Approximate values from a learned model.

When CeCuCl6 [P2/c] is calculated with ML-r²SCAN+U, the hole mass is 8.1 m_e.
When LiBaIrF6 [P2_1/c] is calculated with ML-r²SCAN, the hole mass is 21.8 m_e.
When Ti3NbP2H5O14 [P2_1] is calculated with ML-r²SCAN, the hole mass is 13.1 m_e.
When BaCa4Ge5WN12 [C2] is calculated with ML-r²SCAN, the hole mass is 2.63 m_e.
When CrIn2S4F [R3m] is calculated with ML-r²SCAN+rVV10, the hole mass is 1.80 m_e.
We ran ML-r²SCAN on Tl2NiPdF6 [I4/mmm] and found that its hole mass is 1.83 m_e.
We ran ML-r²SCAN on Tl2Pd2MnO6 [C2/m] and found that its hole mass is 1.31 m_e.
We ran ML-r²SCAN+U on Ba6Cd2Fe2Co4O15 [C2] and found that its hole mass is 6.8 m_e.
We ran ML-r²SCAN on K2Bi(IO3)5 [Aem2] and found that its hole mass is 3.4 m_e.
When TlInHCl6 [P1] is calculated with ML-r²SCAN+U+rVV10, the hole mass is 4.9 m_e.
When CaMn(PO4)2 [P-3] is calculated with ML-r²SCAN+U, the hole mass is 3.5 m_e.
We ran ML-r²SCAN+rVV10 on Se23H32O6 [P-1] and found that its hole mass is 5.6 m_e.
When NdCo4Au3O12 [Im-3] is calculated with ML-r²SCAN+U, the hole mass is 5.0 m_e.
We ran ML-r²SCAN+rVV10 on KAgPuCl6 [P-31c] and found that its hole mass is 13.0 m_e.
When BaSiN2 [P2_1/c] is calculated with ML-r²SCAN, averaged at 300 K, over all directions, the mean hole mass is 1.31 mₑ.
We ran ML-r²SCAN+rVV10 on InGaAlSb3 [Imm2] and found that its hole mass is 0.288 m_e.
When Y2H2I3Br [P3m1] is calculated with ML-r²SCAN+rVV10, the hole mass is 1.19 m_e.
We ran ML-r²SCAN on Mn2PdF6 [I4/mcm] and found that its hole mass is 4.6 m_e.
We ran ML-r²SCAN on BeGe2B2O8 [I4_1/acd] and found that its hole mass is 3.5 m_e.
When Sr3MgGeN4 [Aea2] is calculated with ML-r²SCAN, averaged at 300 K, over all directions, the mean hole mass is 1.81 mₑ.
We ran ML-r²SCAN+rVV10 on Ba2CdSiSe5 [Cmc2_1] and found that its hole mass is 1.22 m_e.
We ran ML-r²SCAN on AgBi(CS3)2 [R-3] and found that its hole mass is 1.67 m_e.
We ran ML-r²SCAN+rVV10 on Ca2RbAlSe4 [I-4] and found that its hole mass is 2.21 m_e.
When Sm4Te3Se4 [C2/m] is calculated with ML-r²SCAN+rVV10, the hole mass is 0.75 m_e.